Estimated by a model fitted to DFT

tetragonal Ba2SnO4(001) on a cubic NbRuSb(110) substrate; ML-estimated r2SCAN+rVV10; interfacial work of separation: 1.57 J/m2
rhombohedral KNdTe2(0001) on a cubic Mg2Sn(111) substrate; ML-estimated r2SCAN+rVV10; interfacial work of separation: 0.49 J/m2
Au(001)–LiF(110) interface; ML-estimated r2SCAN+rVV10 (remark: this method failed a lab check: a work of adhesion's change between two substrates); interfacial work of separation: 0.5 J/m2
Cmcm ScGe(111) on P63/mcm Hf5Ge3(10-10); ML-estimated r2SCAN+rVV10; interfacial work of separation: 3.09 J/m2
tetragonal Ti4O5(101) on a cubic AlP(111)A substrate; ML-estimated r2SCAN+rVV10 (remark: this method failed a lab check: work of separation); interfacial work of separation: 2.35 J/m2
Pm-3m TiRe(110) on P21/m HfSe3(001); ML-estimated r2SCAN+rVV10 (remark: this method failed a lab check: work of separation); interfacial work of separation: 2.84 J/m2
orthorhombic Ir2Si(010) on an orthorhombic ScGe(010) substrate; ML-estimated r2SCAN+rVV10; interfacial work of separation: 3.2 J/m2
Cd(0001)–Li2O(110) interface; ML-estimated r2SCAN+rVV10 (remark: this method failed a lab check: a work of adhesion's change between two substrates); interfacial work of separation: 0.74 J/m2
monoclinic Ir4Si5(10-1) on a trigonal ZrS2(0001) substrate; ML-estimated r2SCAN+rVV10 (remark: this method failed a lab check: work of separation); interfacial work of separation: 0.91 J/m2
trigonal Ti6O(0001) on a rhombohedral Pt3Te4(0001) substrate; ML-estimated r2SCAN+rVV10; interfacial work of separation: 2.53 J/m2
Pmmn Cu3Ge(100) on Pbcn Mo2C(010); ML-estimated r2SCAN+rVV10; interfacial work of separation: 3.81 J/m2
cubic Ge(100) on a tetragonal AgLaOS(102) substrate; ML-estimated r2SCAN+rVV10; interfacial work of separation: 1.27 J/m2